Estimates for ideal, clean interfaces

We ran surrogate r²SCAN+rVV10 on Pm-3m TbHg(100) on P-43m Cu3VS4(100) (remark: this method failed a lab check: work of separation) and found that its interfacial work of separation is 2.54 J m-2.
When ZnAs(010) with an AlNbO4(20-1) overlayer is calculated with surrogate r²SCAN+rVV10, the interfacial work of separation is 0.44 J m-2.
We ran surrogate r²SCAN+rVV10 on Fm-3m Ir2P(100) on P-3m1 ZrSe2(0001) (remark: this method failed a lab check: work of separation) and found that its interfacial work of separation is 1.63 J m-2.
We ran surrogate r²SCAN+rVV10 on ZrPtGe(001) with a fcc Co(111) overlayer and found that its interfacial work of separation is 3.67 J m-2.
When CaTiO3(010) with a Nb3Te4(10-10) overlayer is calculated with surrogate r²SCAN+rVV10 (remark: this method failed a lab check: work of separation), the interfacial work of separation is 0.99 J m-2.
When Pnma PdSi(101) on Fm-3m Co(111) is calculated with surrogate r²SCAN+rVV10, the interfacial work of separation is 3.47 J m-2.
When CuBS2(101) with a NiSi2(110) overlayer is calculated with surrogate r²SCAN+rVV10 (remark: this method failed a lab check: work of separation), the interfacial work of separation is 1.29 J m-2.
When I4/mmm Y2BiO2(101) on P21/m HfS3(001) is calculated with surrogate r²SCAN+rVV10 (remark: this method failed a lab check: work of separation), the interfacial work of separation is 0.92 J m-2.
When Pt2Si(100) with a Cd(0001) overlayer is calculated with surrogate r²SCAN+rVV10, the interfacial work of separation is 2.06 J m-2.
We ran surrogate r²SCAN+rVV10 on Cu3Au(110) with a Ni2In3(10-10) overlayer and found that its interfacial work of separation is 2.89 J m-2.
We ran surrogate r²SCAN+rVV10 on TiO2(101) (I41/amd) with a CsF(110) overlayer and found that its interfacial work of separation is 0.84 J m-2.
When P6/mmm YCu5(10-10) on I4/mmm Th2N2Te(102) is calculated with surrogate r²SCAN+rVV10 (remark: this method failed a lab check: work of separation), the interfacial work of separation is 1.37 J m-2.
When SrSi6N8(100) with a Na(100) overlayer is calculated with surrogate r²SCAN+rVV10 (remark: this method failed a lab check: work of separation), the interfacial work of separation is 1.46 J m-2.
When InGaO3(11-20) with an YPt3(100) overlayer is calculated with surrogate r²SCAN+rVV10 (remark: this method failed a lab check: work of separation), the interfacial work of separation is 3.21 J m-2.
When LaOBr(001) with a KSnAs(10-10) overlayer is calculated with surrogate r²SCAN+rVV10, the interfacial work of separation is 0.33 J m-2.
We ran surrogate r²SCAN+rVV10 on RuO2(101) with a HgPo(100) overlayer and found that its interfacial work of separation is 0.86 J m-2.
When CaTiO3(001) with a perovskite CaSnO3(100) overlayer is calculated with surrogate r²SCAN+rVV10, the interfacial work of separation is 2.94 J m-2.
When I41/amd HfSiO4(110) on P3121 Se(10-10) is calculated with surrogate r²SCAN+rVV10, the interfacial work of separation is 0.27 J m-2.
When InNbO4(010) with an α-W(110) overlayer is calculated with surrogate r²SCAN+rVV10 (remark: this method failed a lab check: work of separation), the interfacial work of separation is 2.13 J m-2.
We ran surrogate r²SCAN+rVV10 on Be(0001) on MgO(001) (rock salt structure) (remark: this method failed a lab check: a work of adhesion's change between two substrates) and found that its interfacial work of separation is 0.66 J m-2.
When TiSb2(101) with a NdS(100) overlayer is calculated with surrogate r²SCAN+rVV10, the interfacial work of separation is 1.16 J m-2.
We ran surrogate r²SCAN+rVV10 on CuAlSe2(110) with a Mo(110) overlayer (remark: this method failed a lab check: work of separation) and found that its interfacial work of separation is 2.35 J m-2.
When Im-3m Ir3Ge7(110) on P21/c As2Se3(010) is calculated with surrogate r²SCAN+rVV10 (remark: this method failed a lab check: work of separation), the interfacial work of separation is 1.01 J m-2.
We ran surrogate r²SCAN+rVV10 on Cmc21 Bi2GeO5(100) on F-43m ZnS(111)B and found that its interfacial work of separation is 0.88 J m-2.
When BaAl2Te4(100) with a Ti2GaC(0001) overlayer is calculated with surrogate r²SCAN+rVV10 (remark: this method failed a lab check: work of separation), the interfacial work of separation is 2.19 J m-2.
We ran surrogate r²SCAN+rVV10 on Pd(111) with a Cd(10-11) overlayer and found that its interfacial work of separation is 3.17 J m-2.
We ran surrogate r²SCAN+rVV10 on CaH2(001) with a Pt2Te3(0001) overlayer (remark: this method failed a lab check: work of separation) and found that its interfacial work of separation is 0.35 J m-2.
When Yb(100) with a Mg(0001) overlayer is calculated with surrogate r²SCAN+rVV10, the interfacial work of separation is 1.42 J m-2.
When SrSe(100) with a Bi4Se3(0001) overlayer is calculated with surrogate r²SCAN+rVV10 (remark: this method failed a lab check: work of separation), the interfacial work of separation is 0.35 J m-2.
When Sb2Te3(0001) with an YI3(0001) overlayer is calculated with surrogate r²SCAN+rVV10, the interfacial work of separation is 0.23 J m-2.
When Ir3Ge7(100) with a Co2Al9(001) overlayer is calculated with surrogate r²SCAN+rVV10, the interfacial work of separation is 2.7 J m-2.
We ran surrogate r²SCAN+rVV10 on CrSi2(10-10) with an Au(100) overlayer (remark: this method failed a lab check: work of separation) and found that its interfacial work of separation is 2.75 J m-2.